In place of calculations or measurements, all entries below give a machine-learned model's estimate of what the named method would yield. Some random noise has been added.

For the impurity-modified work of separation of NbN(001) (rock salt structure) covered first with O at a coverage of 2/3 ML and then with Re(0001) (remark: not checked against measurements), estimated r2SCAN yields 1.27 J/m².
For a film of CuAu(101) on WSi2(101) (molybdenum disilicide structure) with 9.3e14 H atoms per square centimetre at the interface (remark: this method has passed no lab check, and failed one on pairs that react), estimated r2SCAN+rVV10 gives the work of separation as about 2.0 J/m².
The short answer is that the estimated r2SCAN+rVV10 relaxed separation energy per unit area for the interface between TiAl(101) and Al-ended 211 MAX-type V2AlC(0001) containing F impurities at 2.0e14 cm⁻² (remark: this method has passed no lab check, and failed one on pairs that react) is 2.31 J/m².
For rock salt-type LiF(001) covered first with Al at a coverage of 0.89 ML and then with Al(001) (remark: this method failed a lab check: a work of adhesion's change between two substrates), the work of separation (relaxed separated slabs minus the joined interface, per unit area, with the impurity on its preferred side) at the estimated r2SCAN+rVV10 level of theory is 0.2 J/m2.
